According to ML-r2SCAN+rVV10, C12H6Br4 (C2/c) has a hole mass of 4.0 m_e.
At the ML-r2SCAN level, Ag₂Au₄Ga (C2/m, no. 12) shows a plasma frequency of 6.68 eV.